# Properties predicted by machine learning for known or invented materials

LaHf4Ta2InMo4Pb3 (I4/mmm) by ML-DFT-r2SCAN => free-carrier plasma frequency 3.1 eV
cubic Mg6CoGa (Pm-3) by ML-DFT-r2SCAN => free-carrier plasma frequency 3.3 eV
rhombohedral Rh3Si8Ti (R3m) by ML-DFT-r2SCAN => free-carrier plasma frequency 3.0 eV
cubic BaHf3N4 (Pm-3) by ML-r²SCAN, from the Fermi surface => average plasma frequency 4.1 eV
trigonal PtCu4Ga (P-3m1) by ML-DFT-r2SCAN => free-carrier plasma frequency 7.2 eV
hexagonal Na2MgPb (P63/mmc) by ML-DFT-r2SCAN => free-carrier plasma frequency 1.3 eV
monoclinic NiPd2Sn6 (Cm) by ML-DFT-r2SCAN => free-carrier plasma frequency 4.8 eV
SrCa4Zn (P4/mmm) by ML-DFT-r2SCAN => free-carrier plasma frequency 3.7 eV
LaCoGe (P-421m) by ML-DFT-r2SCAN => free-carrier plasma frequency 1.4 eV
Hf12Sc8Cd5N10 (Cmcm) by ML-DFT-r2SCAN => free-carrier plasma frequency 2.5 eV
monoclinic PtRh2Sn4 (C2/m) by ML-DFT-r2SCAN => free-carrier plasma frequency 4.8 eV
orthorhombic Ba6AgGa2 (Immm) by ML-DFT-r2SCAN => free-carrier plasma frequency 1.4 eV
orthorhombic Y6Sc2Te4As3P (Imm2) by ML-r²SCAN+rVV10 => free-carrier plasma frequency 3.4 eV
tetragonal SrIn2Al2 (I4/mmm) by ML-DFT-r2SCAN => free-carrier plasma frequency 4.5 eV
orthorhombic SrLa15Ge9N2 (Amm2) by ML-DFT-r2SCAN => free-carrier plasma frequency 1.4 eV
rhombohedral Zr5Ir2P3 (R-3m) by ML-DFT-r2SCAN => free-carrier plasma frequency 3.0 eV
monoclinic Sc4SiPSe2 (P2/m) by ML-DFT-r2SCAN => free-carrier plasma frequency 3.8 eV
rhombohedral Al3PdNi8 (R3m) by ML-DFT-r2SCAN => free-carrier plasma frequency 3.6 eV
MoNiAsO (P4/nmm) by ML-DFT-r2SCAN => free-carrier plasma frequency 3.3 eV
hexagonal Ba6Mg2Bi (P-62m) by ML-r²SCAN+rVV10 => free-carrier plasma frequency 1.4 eV
rhombohedral ZrV3Zn8Ir3Pd2 (R3m) by ML-DFT-r2SCAN => free-carrier plasma frequency 2.1 eV
Pr2Be2As2PdPt2 (P63/mmc) by ML-DFT-r2SCAN => free-carrier plasma frequency 3.7 eV
Pd2Fe3Al (P-31m) by ML-DFT-r2SCAN => free-carrier plasma frequency 5.5 eV
hexagonal AcTaAl3Zn (P63/mmc) by ML-DFT-r2SCAN => free-carrier plasma frequency 3.2 eV
orthorhombic Sr3Zn2Au3Ir (Amm2) by ML-DFT-r2SCAN => free-carrier plasma frequency 3.4 eV
YMg2F4Ga (R-3m) by ML-DFT-r2SCAN => free-carrier plasma frequency 3.1 eV
tetragonal Y5AgSb14Mo6Rh2 (I4/mcm) by ML-DFT-r2SCAN => free-carrier plasma frequency 2.1 eV
hexagonal SmCo3Ga2 (P6/mmm) by ML-DFT-r2SCAN => free-carrier plasma frequency 2.8 eV
tetragonal CaPd2As2 (P4/nmm) by ML-DFT-r2SCAN => free-carrier plasma frequency 4.2 eV
MgPtCuIn (F-43m) by ML-DFT-r2SCAN => free-carrier plasma frequency 8.0 eV
rhombohedral YAg4ZnIn2 (R-3m) by ML-DFT-r2SCAN => free-carrier plasma frequency 5.7 eV
hexagonal Sc2AgSe (P63/mmc) by ML-DFT-r2SCAN => free-carrier plasma frequency 3.0 eV